Surrogate-model predictions

Formula, Theory, Remark, Work of separation [J m-2]
monoclinic Ba₃P₁₄(010) deposited on tetragonal K₂PdCl₄(111), estimated r2SCAN+rVV10, -, 0.4
cubic Cu(111) deposited on monoclinic ZrTe₃(001), estimated r2SCAN+rVV10, -, 1.2
Fm-3m NiO(100) on R3m BaTiO3(11-20), estimated r2SCAN+rVV10, -, 1
Mo-terminated Mo₃Si(001) with a Bi(0001) overlayer, estimated r2SCAN+rVV10, "this method has passed no lab check, and failed one on pairs that react", 2
R-3m KHoS2(10-14) on Pm-3m BaSnO3(100), estimated r2SCAN+rVV10, -, 1.9
orthorhombic AlGaN₂(010) [wurtzite (10-10)] deposited on orthorhombic ZrO₂(100), estimated r2SCAN+rVV10, -, 1.8
tetragonal GeO₂(100) deposited on monoclinic Al₂O₃(100), estimated r2SCAN+rVV10, -, 0.6
hexagonal Pr(0001) deposited on monoclinic LaVO₄(001), estimated r2SCAN+rVV10, this method failed a lab check: work of separation, 1.6
cubic YMg(100) deposited on hexagonal Os(0001), estimated r2SCAN+rVV10, -, 3.6
orthorhombic Ag₃Sn(100) deposited on hexagonal Ti₃SiC₂(0001), estimated r2SCAN+rVV10, -, 3.6
tetragonal TiAl₃(101) deposited on tetragonal NbAs(001), estimated r2SCAN+rVV10, -, 4.3
cubic Ta(110) deposited on rhombohedral LaCuO₃(011̄2), estimated r2SCAN+rVV10, -, 7.7
orthorhombic Pt₂Ge₃(201) deposited on cubic LaH₂(110), estimated r2SCAN+rVV10, -, 1.9
cubic BaZrO₃(110) deposited on cubic PbS(110), estimated r2SCAN+rVV10, -, 1
tetragonal Hf₂Si(101) deposited on hexagonal SrAs(101̄0), estimated r2SCAN+rVV10, this method failed a lab check: work of separation, 2
P63mc ZnS(0001)A [4H polytype] on Fm-3m Mg2Si(111), estimated r2SCAN+rVV10, -, 0.5
I4/mmm WSi2(001) on R3m InGaZnO4(11-20), estimated r2SCAN+rVV10, this method failed a lab check: work of separation, 2.5
orthorhombic Nb₂C(201) deposited on cubic YSb(100), estimated r2SCAN+rVV10, -, 2.4
cubic PaIr₃(100) deposited on tetragonal Cu₂ZnGeSe₄(001), estimated r2SCAN+rVV10, this method failed a lab check: work of separation, 1.9
tetragonal LaCuOSe(102) deposited on tetragonal AgLaOS(102), estimated r2SCAN+rVV10, -, 1.6
hexagonal Sc₅Si₃(101̄0) deposited on orthorhombic CaNb₂O₆(100), estimated r2SCAN+rVV10, this method failed a lab check: work of separation, 1.6
Pmmn RuB2(001) on Fd-3m ScNi2(110), estimated r2SCAN+rVV10, -, 4.7
Pmn21 WTe2(001) on Pnnm OsAs2(010), estimated r2SCAN+rVV10, this method failed a lab check: work of separation, 0.4
P63/mmc Os(10-10) on P41212 TeO2(100), estimated r2SCAN+rVV10, this method failed a lab check: work of separation, 1.6